Estimated by a model fitted to DFT

At the ML-r2SCAN level, P migration by the vacancy mechanism in Al2O3 (R-3c) (corundum, on O's site, paired with a vacancy of O, charge +3) shows a migration barrier of 2.56 eV.
According to ML-r2SCAN, substitutional Be on the Hf sublattice diffusing with a Hf vacancy, q = -6 in HfO2 (polar orthorhombic) has a migration enthalpy of 1.82 eV.
At the ML-estimated HSE06 level, Si on C's site next to interstitial Li in C (Fd-3m) (remark: shallow levels aren't counted) shows a thermodynamic 0/-1 level above the valence band of 4.41 eV.
According to estimated HSE06, the Cl_O-Si_O complex in beta-Ga2O3 (C2/m) has a complex binding energy, Cl_O(+1) + Si_O(0) → Cl_O–Si_O(+1) of 0.22 eV.
At the surrogate HSE06 level, the nearest-neighbour pair of Sn substituting for Si and Al occupying one Si site in sinoite (Si2N2O) shows a binding energy associated with Al_Si(+1) + Sn_Si(0) → Al_Si–Sn_Si(+1) of 0.18 eV.
According to estimated HSE06, interstitial F next to interstitial Li in wurtzite GaN (P63mc) (remark: shallow levels aren't counted) has a (+2/0) level measured from the valence band maximum of 0.28 eV.
At the ML-estimated HSE06 level, a nearest-neighbor pair of a Li_i interstitial and Br in place of one O atom in HfZrO4 (Pc) (an ordered alloy) shows an equilibrium binding energy at mid-gap of 0 eV.
According to ML-predicted HSE06, a defect pair of F substituting for Si and vanadium substituting for Si in 4H-silicon carbide has a binding energy (EF at the CBM, positive = bound) of 0.69 eV.
According to ML-estimated HSE06, a vacancy of Si next to interstitial Mn in diamond cubic Si (Fd-3m) has a complex binding energy with E_F at the valence band's top of 1.87 eV.
At the surrogate HSE06 level, the nearest-neighbour configuration of substitutional Na on the Al site and the Mo_Al substitutional defect in wurtzite AlN (P63mc) (remark: shallow levels aren't counted) shows a +3/+2 level relative to the VBM of 0.05 eV.
At the estimated HSE06 level, a nearest-neighbor pair of a vacancy on the Si site and Se in place of one O atom in alpha-quartz SiO2 shows a Fermi-level-dependent binding energy at mid-gap of 6.75 eV.
According to ML-HSE06, the P_O-V_O complex in monoclinic ZrO2 (P21/c) has a binding energy for all-neutral constituents of 2.56 eV.